Estimated by a model fitted to DFT

ZrS(001)/Gd2BiO2(101) | surrogate r2SCAN+rVV10 | work of separation 0.93 J/m²
ScSb(100)/LaS(100) | surrogate r2SCAN+rVV10 | work of separation 1.48 J/m²
TbHg(100)/TiC(100) | surrogate r2SCAN+rVV10 | work of separation 2.61 J/m²
I4/mcm Ta5Si3(110) on Pm-3m YZn(110) | surrogate r2SCAN+rVV10 | work of separation 3.28 J/m²
HfTe2(0001)/RbErO2(0001) | surrogate r2SCAN+rVV10 (remark: this method failed a lab check: work of separation) | work of separation 0.33 J/m²
Ir3Si4(100)/PdGe(011) | surrogate r2SCAN+rVV10 | work of separation 3.08 J/m²
Ba2PbO4(001)/CaO(100) | surrogate r2SCAN+rVV10 | work of separation 0.64 J/m²
Cu2GeTe3(101)/cubic La(111) | surrogate r2SCAN+rVV10 | work of separation 2.18 J/m²
Cu3Al(100)/NiSb2(110) | surrogate r2SCAN+rVV10 | work of separation 2.37 J/m²
CaAg(001)/HoHg(100) | surrogate r2SCAN+rVV10 | work of separation 1.88 J/m²
PrPt2(110)/Th3Sb4(110) | surrogate r2SCAN+rVV10 (remark: this method failed a lab check: work of separation) | work of separation 2.33 J/m²
CuBSe2(101)/WO3(001) | surrogate r2SCAN+rVV10 | work of separation 0.64 J/m²
Re(0001)/Au(110) | surrogate r2SCAN+rVV10 | work of separation 3.05 J/m²
Pm-3m HfRu(100) on Im-3m Nb(110) | surrogate r2SCAN+rVV10 | work of separation 5.1 J/m²
Fm-3m YH2(111) on Pm-3m YAg(111) | surrogate r2SCAN+rVV10 | work of separation 1.47 J/m²
CoGe(100)/AlAsO4(01-12) | surrogate r2SCAN+rVV10 (remark: this method failed a lab check: work of separation) | work of separation 1.34 J/m²
Mo(111)/Se(10-10) | surrogate r2SCAN+rVV10 (remark: this method failed a lab check: work of separation) | work of separation 3.59 J/m²
LuIr2(100)/LaPb3(100) | surrogate r2SCAN+rVV10 | work of separation 2.52 J/m²
Ta-terminated Ta2AlC(0001)–Hf(0001) interface | surrogate r2SCAN+rVV10 (remark: this method has passed no lab check, and failed one on pairs that react) | work of separation 4.75 J/m²
Fm-3m Co(110) on I4/mcm CoSn2(100) | surrogate r2SCAN+rVV10 | work of separation 2.81 J/m²
Pm-3m PrCd(110) on Pmmn Ag3Sn(100) | surrogate r2SCAN+rVV10 | work of separation 1.9 J/m²
YPd3(111)/ZnCr2O4(111) | surrogate r2SCAN+rVV10 (remark: this method failed a lab check: work of separation) | work of separation 2.33 J/m²
Co2Si(001)/NiB(010) | surrogate r2SCAN+rVV10 | work of separation 3.32 J/m²
LiBr(100)/ZnRh2O4(100) | surrogate r2SCAN+rVV10 | work of separation 0.81 J/m²